Properties predicted by machine learning (not simulated directly):

With an ML model of the study of a defect (r²SCAN, against HSE06's band edges, with one trapped carrier's self-interaction removed), we obtain for Al on O's site in SrO3 (space group Aea2) (remark: further charges may be stable) a formation energy of the defect with the Fermi level at mid-gap, under growth conditions that favour it of 3.5 eV.
With ML-r²SCAN, we obtain for a-S3Sn52Te45 (remark: a learned potential made the glass) a dielectric constant κ (static) of 39.
Calculations on bilayer GeAs2Se4 with ML-r²SCAN+rVV10 (remark: this method failed a lab check) yield a work of separation of 0.33 J m⁻².
With an ML model of the study of a defect (r²SCAN+rVV10, against HSE06's band edges), we obtain for Ce(Sr) in strontium sulfide (space group Pnma) (remark: further charges may be stable) a formation energy of the defect with the Fermi level at mid-gap, under growth conditions that favour it of -0.6 eV.
Calculations on a film of tetragonal HfO2(100) on orthorhombic InPO4(010) with ML-r²SCAN+rVV10 with HSE06 band edges yield a valence band offset ΔEv (positive if lower in InPO4) of 1.1 eV.
With ML-r²SCAN+rVV10, we obtain for the N-ended Ti3AlN(001)/Ba(110) interface (remark: this method failed a lab check) a work of separation of 1.4 J m⁻².
Calculations on O(P) in iron diphosphide (space group Pnnm) (in the growth that favours it most) with ML-r²SCAN with HSE06 band edges (remark: further charges may be stable) yield a midgap formation energy of 2.6 eV.
With ML-r²SCAN+rVV10, we obtain for SiC(110) (F-43m) on top of perovskite CaSnO3(010) (remark: this method failed a lab check) a work of separation of 3.1 J m⁻².
With ML-r²SCAN, we obtain for Pt7BaSb2 (space group I4/mmm) a modulus of rigidity of 34 GPa.
Calculations on a dicobalt arsenide(001) slab (space group P-6) with ML-r²SCAN yield a surface energy per unit area of 1.1 J m⁻².
Calculations on an AcY4Mn2InGa3(110) slab (space group P1) with ML-r²SCAN yield a surface energy per unit area of 1.1 J m⁻².
Calculations on AlGaCoSe2O2 (space group I-4) with ML-r²SCAN yield a hole effective mass of 2.8 m_0.
Calculations on GeO1.71N0.19 on an InSb substrate with ML-r²SCAN with hybrid band edges (remark: a learned potential made the glass; this method failed a lab check) yield an electron injection barrier of 1.9 eV.
Calculations on the (001) surface of Ta7AlIr10 (space group I-4m2) with ML-r²SCAN yield a surface energy per unit area of 2.7 J m⁻².
Calculations on the BaBr2 bilayer with ML-r²SCAN+rVV10 (remark: this method failed a lab check) yield a work of separation of 0.26 J m⁻².
With ML-r²SCAN, we obtain for V(Zr)^{0} in Zr4Ge3Si (space group P21/m) (Zr-rich) an E_f of 3.0 eV.